Please note that all values here are machine-learned estimates of the indicated method's results, not actual calculations or measurements. Some random noise has been added.

Checked the ML-estimated DFT-r2SCAN relaxed interfacial work of separation for Cr(110) on Si₂N₂O(110) with 5.9e14 atoms/cm² of Cl between them (remark: not checked against measurements) and got 0.0 J m-2.
At the ML-estimated DFT-r2SCAN level, the relaxed separation work for YVO₄(100) coated with CuPd(110), with C at 3.4 atoms per nm² at the boundary (remark: not checked against measurements) is 0.6 J m-2.
Here the relaxed film-substrate work of separation for Ti-terminated Ti₅Si₃(101̄1) covered first with 1.08 ML of Si and then with Pb(111) (remark: not checked against measurements) is given by ML-estimated DFT-r2SCAN as 0.8 J m-2.
The ML-estimated DFT-HSE06 functional places the binding energy Eb for neutral pair from neutral constituents (> 0 is attractive) for a sodium–indium defect pair (Na_i–In_Ce) in fluorite cerium(IV) oxide at 1.3 eV.
Property: binding energy Eb (neutral pair from neutral constituents, positive means attraction); system: a Bi–Zr defect pair (Bi_Zr–Zr_i) in monoclinic HfZrO4 (Pc, compositionally ordered alloy); ML-estimated DFT-HSE06 value: 2.4 eV.
We consider an extra Al atom between lattice sites trapped by the vacancy-dopant cluster Be2V in silicon (Si), for which the ML-estimated DFT-HSE06 sequential binding energy (energy with which the preformed neutral cluster holds one further neutral interstitial) is about 3.8 eV.
For the bulk-to-interface segregation energy of Sn on the Ge sublattice at the interface of Lu₀.₈Nb₀.₂O₁.₇ on Ge(001) (remark: an idealized interface; a learned potential made the glass), ML-estimated DFT-r2SCAN yields -0.35 eV.
The ML-estimated DFT-r2SCAN result for the segregation energy of a single Ta interstitial at the interface of alpha-FeSi₂ on Si(001) (remark: an idealized interface) is about -1.7 eV.
In the ML-estimated DFT-r2SCAN description of V₃Ir on Ge(001) with an interstitial Mn atom at the interface (remark: an idealized interface), the segregation energy (final minus initial energy as the dopant leaves the semiconductor interior for the best interface site) is -3.80 eV.
We consider an interstitial Cl atom neighboring substitutional Nb in Ge (germanium), for which the ML-estimated DFT-HSE06 binding energy (> 0 is attractive) for neutral defects is 1.9 eV.
Entry for the O interstitial placed at the SnO₂-on-Si(001) interface (remark: an idealized interface; a learned potential made the glass): ML-estimated DFT-r2SCAN interfacial segregation energy (energy at the preferred interface site, taking the semiconductor interior as zero) = -1.44 eV.
System: Os(0001) on C54-structured TiSi₂(010) with 4.9 atoms/nm² of Cr trapped beneath the film (remark: this method has passed no lab check, and failed one on pairs that react); functional: ML-estimated r²SCAN+rVV10; work of separation after relaxation: 5.1 J m-2.
For interstitial Au next to interstitial Fe in zinc-blende SiGe (F-43m, an ordered alloy), ML-estimated DFT-HSE06 gives the pairing energy (energy cost of separating the pair) for neutral pair from neutral constituents as 0.8 eV.
Applied to corundum-structured Ga₂O₃(112̄0) covered first with an amount of B equivalent to 0.91 ML and then with Ir(001) (remark: this method failed a lab check: a work of adhesion's change between two substrates), ML-estimated r²SCAN+rVV10 gives the relaxed work of separation (impurity left on the energetically preferred surface) as about 2.7 J m-2.
The value we adopt for the ML-estimated DFT-r2SCAN interfacial segregation energy (energy at the preferred interface site, taking the semiconductor interior as zero) of the Co_i defect at the plane of contact between Y₀.₆B₀.₄O₁.₅ and Si(001) (remark: an idealized interface; a learned potential made the glass) is 0.0 eV.
For a system consisting of the Br–Y complex (Br_{Si}–Y_{Si}) in zinc-blende SiGe (ordered mixed crystal), the ML-estimated DFT-HSE06 Eb for neutral pair from neutral constituents (> 0 is attractive) is 1.6 eV.
